{"formula": "amorphous Zn60Si22Mg13In5 oxide", "xc": "ML-r²SCAN+rVV10", "remark": "a learned potential made the glass", "Young's modulus [GPa]": 92}
{"formula": "a-Hf-Si-Al-O (cation ratio Hf:Si:Al = 86:7:7)", "xc": "ML-r²SCAN+rVV10", "remark": "a learned potential made the glass", "Young's modulus [GPa]": 146}
{"formula": "a-Si32.4Zr3.6O48N16", "xc": "ML-r²SCAN+rVV10", "remark": "a learned potential made the glass", "Young's modulus [GPa]": 105}
{"formula": "amorphous Ga41Si30H29 at 2.383 g/cm³", "xc": "ML-r²SCAN+rVV10", "remark": "a learned potential made the glass", "Young's modulus [GPa]": 105}
{"formula": "a-Sn-In-Ta-O (cation ratio Sn:In:Ta = 67:20:13)", "xc": "ML-r²SCAN+rVV10", "remark": "a learned potential made the glass", "Young's modulus [GPa]": 121}
{"formula": "a-Ge-Si-W-O (cation ratio Ge:Si:W = 81:10:9)", "xc": "ML-r²SCAN+rVV10", "remark": "a learned potential made the glass", "Young's modulus [GPa]": 43.4}
{"formula": "amorphous Co76Ta14Fe10", "xc": "ML-r²SCAN", "remark": "a learned potential made the glass; the modulus is about 15% above a fully relaxed glass's", "Young's modulus [GPa]": 166}
{"formula": "amorphous W56P31Zr13 oxynitride with 40% N", "xc": "ML-r²SCAN+rVV10", "remark": "a learned potential made the glass", "Young's modulus [GPa]": 99}
{"formula": "a-P-Sc-O (cation ratio P:Sc = 65:35)", "xc": "ML-r²SCAN+rVV10", "remark": "a learned potential made the glass", "Young's modulus [GPa]": 63}
{"formula": "amorphous Co49Fe33B18", "xc": "ML-r²SCAN", "remark": "a learned potential made the glass; the modulus is about 15% above a fully relaxed glass's", "Young's modulus [GPa]": 175}
{"formula": "a-Sb-Te-In (41 at.% Te and 10 at.% In, balance Sb)", "xc": "ML-r²SCAN+rVV10", "remark": "a learned potential made the glass", "Young's modulus [GPa]": 26.0}
{"formula": "a-Si27.7Al6.7Ba3O50.7N11.9", "xc": "ML-r²SCAN+rVV10", "remark": "a learned potential made the glass", "Young's modulus [GPa]": 92}